These calculated values have been blurred a little, so none is exact

approximate HSE06 gives Sc at a site normally held by Hf directly beside Sc on the Hf sublattice in monoclinic HfO2 [P21/c] (remark: the host may rearrange around Sc_Hf–Sc_Hf(+2); the host may rearrange around Sc_Hf–Sc_Hf(+1)) a position of the +2/+1 level above the VBM of -0.38 eV.